crystal & space group & case & theory & result \\
\hline
W & Pm-3n & dilute Y solute & ML-DFT-r2SCAN & solution energy relative to the elemental solute 2.91 eV \\
tetragonal Ga3Zn4La & P4/mmm, No. 123 & - & ML-DFT-r2SCAN & intraband plasma frequency 5.27 eV \\